Machine-learning estimates, not calculations

Formula; Method; Remark; Work of separation [J/m²]
P2/c InNbO4(010) on I4/mmm Ba2HfS4(001); ML-predicted r2SCAN+rVV10; -; 1.3
hexagonal La(0001) on monoclinic Ni5Ge3(100); ML-predicted r2SCAN+rVV10; -; 3.1
tetragonal Cr5B3(001) on cubic CuCl(110); ML-predicted r2SCAN+rVV10; this method failed a lab check: work of separation; 2.5
cubic SrHg(100) on cubic HfC(100); ML-predicted r2SCAN+rVV10; -; 1.4
Nb(110)/Ta-terminated tungsten carbide-type TaN(10−11); ML-predicted r2SCAN+rVV10; this method has passed no lab check, and failed one on pairs that react; 4.6
tetragonal BaNb4O6(001) on tetragonal TiAl(001); ML-predicted r2SCAN+rVV10; -; 2.9
trigonal PtSe2(0001) on cubic RbBr(100); ML-predicted r2SCAN+rVV10; this method failed a lab check: work of separation; 0.3
cubic HoAs(100) on hexagonal Hf3Al3C5(0001); ML-predicted r2SCAN+rVV10; -; 1.8
hexagonal Ti(10-10) on SnSe(111) [Cmcm]; ML-predicted r2SCAN+rVV10; this method failed a lab check: work of separation; 3.3
P3121 IrGe4(10-11) on Pm-3m LaZn(110); ML-predicted r2SCAN+rVV10; -; 2.3
hexagonal Pd2Ge(10-10) on orthorhombic ZnGeN2(100); ML-predicted r2SCAN+rVV10; this method failed a lab check: work of separation; 2.2
tetragonal InBi(001) on hexagonal NbAu2(10-11); ML-predicted r2SCAN+rVV10; -; 1.5
tetragonal LaOF(001) on tetragonal Cu2HgSiTe4(001); ML-predicted r2SCAN+rVV10; -; 0.5
hexagonal Hf(0001) on cubic TmIn3(110); ML-predicted r2SCAN+rVV10; -; 2.7
cubic ScAl3(110) on hexagonal LiPd(0001); ML-predicted r2SCAN+rVV10; -; 3.4
cubic RuAl(110) on rhombohedral AgInO2(01-12); ML-predicted r2SCAN+rVV10; this method failed a lab check: work of separation; 2
cubic Na2S(111) on tetragonal TlSe(100); ML-predicted r2SCAN+rVV10; -; 0.3
cubic ZrW2(110) on tetragonal CuGaSe2(110); ML-predicted r2SCAN+rVV10; this method failed a lab check: work of separation; 3.1
Fddd TiSi2(001) on R-3m Bi2Se3(0001); ML-predicted r2SCAN+rVV10; this method failed a lab check: work of separation; 0.8
tetragonal MnPt(110) on hexagonal Hf2S(10-10); ML-predicted r2SCAN+rVV10; -; 2.6
tetragonal TaP(001) on tetragonal ZnSnAs2(110); ML-predicted r2SCAN+rVV10; this method failed a lab check: work of separation; 3.1
cubic ZrB12(100) on cubic VIr3(100); ML-predicted r2SCAN+rVV10; -; 6.1
Li(110)/Ta-terminated tungsten carbide-type TaN(10−12); ML-predicted r2SCAN+rVV10; this method has passed no lab check, and failed one on pairs that react; 2.2
tetragonal Zr3Te(100) on hexagonal Dy(10-10); ML-predicted r2SCAN+rVV10; -; 2.4